Compound; Method; Ideal work of separation (unrelaxed) [J/m²]
single-layer WSi2N4 in contact with Zn (10-10); ML-r2SCAN+rVV10; 0.35
single-layer HfS2 in contact with Mo (100); ML-r2SCAN+rVV10; 2.70
single-layer SnS2 in contact with Mg (0001); ML-r2SCAN+rVV10; 7.94
single-layer PtS2 in contact with Bi (01-12); ML-r2SCAN+rVV10; 0.38
single-layer MoS2 in contact with Ni (100); ML-r2SCAN+rVV10; 1.78
single-layer ZrS2 in contact with Ir (111); ML-r2SCAN+rVV10; 1.67
single-layer α-In2Se3 (tetrahedral In down) in contact with Ru (10-11); ML-r2SCAN+rVV10; 4.20
single-layer MoTe2 in contact with WSi2 (110); ML-r2SCAN+rVV10; 0.99
single-layer Bi2Se3 in contact with TaS2; ML-r2SCAN+rVV10; 0.27
single-layer GaTe in contact with RhTe2; ML-r2SCAN+rVV10; 0.28
monolayer GaSe on NbN(100); ML-r2SCAN+rVV10; 0.91
single-layer WSSe (S side down) in contact with Ru (0001); ML-r2SCAN+rVV10; 1.46
monolayer α-In2Se3 (octahedral In down) on WSi2(110); ML-r2SCAN+rVV10; 1.44
monolayer WSSe (Se side down) on Sb(0001); ML-r2SCAN+rVV10; 0.25
monolayer WSSe (Se side down) on Ti2CCl2; ML-r2SCAN+rVV10; 0.29
single-layer MoTe2 in contact with ZrSiSe; ML-r2SCAN+rVV10; 0.31